Estimated by a model fitted to DFT

At the ML-predicted HSE06 level, a Sn_Hf-La_Hf pair in o-hafnium dioxide (space group Pca2₁, #29) (remark: shallow levels aren't counted) shows a (+/0) thermodynamic transition level above the valence band edge of 0.61 eV.
At the ML-HSE06 level, a Zr_Ge-Mo_Ge pair in rutile germanium oxide (space group P4₂/mnm, #136) (remark: shallow levels aren't counted) shows a (2+/+) thermodynamic transition level above the valence band edge of 2.27 eV.
According to ML-predicted HSE06, a Ni_Al-As_Al pair in alpha-aluminium oxide (space group R3̄c, #167) (remark: shallow levels aren't counted) has a (+/0) thermodynamic transition level above the valence band edge of 4.21 eV.
At the ML-estimated HSE06 level, Cl on C's site next to Sn on C's site in 4H-SiC (space group P63mc) (remark: shallow levels aren't counted) shows a (0/-) thermodynamic transition level above the valence band edge of 2.82 eV.
At the ML-predicted HSE06 level, a Hᵢ-Ga_O pair in HfZrO₄ (HZO) (space group Pc, #7) (alloy with ordered site occupancy) (remark: shallow levels aren't counted) shows a (-/2-) thermodynamic transition level above the valence band edge of 4.08 eV.
At the ML-HSE06 level, a V_O-Ta_Y pair in cubic yttrium(III) oxide (space group Ia3̄, #206) (remark: shallow levels aren't counted) shows a (0/-) thermodynamic transition level above the valence band edge of 5.16 eV.
According to estimated HSE06, a Naᵢ-Zr_Al pair in wurtzite aluminum nitride (space group P6₃mc, #186) (remark: shallow levels aren't counted) has a (+/0) thermodynamic transition level above the valence band edge of 4.45 eV.
According to surrogate HSE06, a Si_La-As_O pair in A-lanthanum(III) oxide (remark: shallow levels aren't counted) has a (2+/0) thermodynamic transition level above the valence band edge of 2.48 eV.
At the ML-HSE06 level, a Feᵢ-C_O pair in α-quartz silicon dioxide (space group P3₂21, #154) (remark: shallow levels aren't counted) shows a (-/2-) thermodynamic transition level above the valence band edge of 6.93 eV.
At the surrogate HSE06 level, a V_O-Hf_In pair in bixbyite indium sesquioxide (remark: shallow levels aren't counted) shows a (3+/+) thermodynamic transition level above the valence band edge of 2.38 eV.
At the ML-estimated HSE06 level, a V_N-Be_Si pair in beta-silicon nitride (remark: shallow levels aren't counted) shows a (2+/+) thermodynamic transition level above the valence band edge of 0.01 eV.
At the ML-predicted HSE06 level, Be on Ti's site next to Ga on Ti's site in rutile TiO2 (space group P42/mnm) (remark: shallow levels aren't counted) shows a (-/3-) thermodynamic transition level above the valence band edge of 0.85 eV.
At the ML-HSE06 level, a Ga_Zr-Ga_O pair in monoclinic zirconium oxide (remark: shallow levels aren't counted) shows a (0/-) thermodynamic transition level above the valence band edge of 3.37 eV.
According to estimated HSE06, Al on In's site next to interstitial N in zinc-blende InP (space group F-43m) (remark: shallow levels aren't counted) has a (+/0) thermodynamic transition level above the valence band edge of 0.55 eV.
According to estimated HSE06, a Sb_Si-Cd_Si pair in diamond cubic silicon (space group Fd3̄m, #227) (remark: shallow levels aren't counted) has a (+/0) thermodynamic transition level above the valence band edge of 0.12 eV.
According to ML-estimated HSE06, a V_Ga-La_Ga pair in wurtzite gallium(III) nitride (remark: shallow levels aren't counted) has a (2+/+) thermodynamic transition level above the valence band edge of 0.41 eV.